Output of a DFT surrogate for known or invented materials.

Task: estimate the ML-r2SCAN+rVV10 with HSE06 band edges result for the PdS2(001)/CuInS2(110) heterointerface.
Answer: valence offset (film less substrate) 0.22 eV

Q: What does ML-r2SCAN+rVV10 with HSE06 band edges give for the MgAl2O4(100)/SrTiO3(110) heterointerface?
A: The valence offset (film less substrate) is -0.86 eV.

Task: estimate the ML-r2SCAN+rVV10 with HSE06 band edges result for the rhombohedral BaTiO3(11-20)/InGa3N4(010) [wurtzite (11-20)] heterointerface.
Answer: valence offset (film less substrate) -2.17 eV

Q: What does ML-r2SCAN+rVV10 with HSE06 band edges give for the Rb2Te(111)/Sb2Se3(100) heterointerface?
A: The valence offset (film less substrate) is 0.71 eV.

Q: What does ML-r2SCAN+rVV10 with HSE06 band edges give for the BaHfN2(001)/RbAu(110) heterointerface?
A: The valence offset (film less substrate) is -0.15 eV.

Task: estimate the ML-r2SCAN+rVV10 with HSE06 band edges result for the RuP2(101)/PbTe(100) heterointerface.
Answer: valence offset (film less substrate) -0.03 eV

Task: estimate the ML-r2SCAN+rVV10 with HSE06 band edges result for Cm AlGa3N4(010) [wurtzite (11-20)] on C2/c BiVO4(010).
Answer: valence offset (film less substrate) 0.48 eV

Q: What does ML-r2SCAN+rVV10 with HSE06 band edges give for F-43m ZnSe(111)A on F-43m AlAs(110)?
A: The valence offset (film less substrate) is -0.47 eV.

Task: estimate the ML-r2SCAN+rVV10 with HSE06 band edges result for P63/mmc GaS(0001) on Fm-3m CaS(100).
Answer: valence offset (film less substrate) -0.63 eV

Q: What does ML-r2SCAN+rVV10 with HSE06 band edges give for the CdP2(100)/WSe2(0001) heterointerface, fit 2?
A: The valence offset (film less substrate) is 0.27 eV.

Q: What does ML-r2SCAN+rVV10 with HSE06 band edges give for the Rb2TeCl6(110)/Sc4C3(110) heterointerface?
A: The valence offset (film less substrate) is -2.46 eV.

Q: What does ML-r2SCAN+rVV10 with HSE06 band edges give for I-42m Ag2BaGeS4(001) on F-43m GaAs(100)?
A: The valence offset (film less substrate) is -0.67 eV.